Surrogate-model predictions

{"compound": "4H-SiC", "space_group": "P63mc", "system": "Ge on Si's site next to interstitial Cr", "method": "surrogate HSE06", "binding energy of the complex (Ge_Si^{0} + Cr_i^{+2} ⇌ (Ge_Si–Cr_i)^{+2}, positive means attraction) [eV]": -0.03}
{"compound": "monoclinic HfO2", "space_group": "P21/c", "system": "C on Hf's site next to interstitial Cr", "method": "ML-predicted HSE06", "binding energy of the complex (C_Hf^{-2} + Cr_i^{0} ⇌ (C_Hf–Cr_i)^{-2}, positive means attraction) [eV]": 2.72}
{"compound": "c-silicon", "system": "Cl_i–F_i center", "method": "estimated HSE06", "binding energy of the complex (Cl_i^{+1} + F_i^{+1} ⇌ (Cl_i–F_i)^{+2}, positive means attraction) [eV]": 0.17}
{"compound": "alpha-quartz silica", "space_group": "P3_221", "system": "As_O–Na_i center", "method": "ML-HSE06", "binding energy of the complex (As_O^{+2} + Na_i^{+1} ⇌ (As_O–Na_i)^{+3}, positive means attraction) [eV]": -1}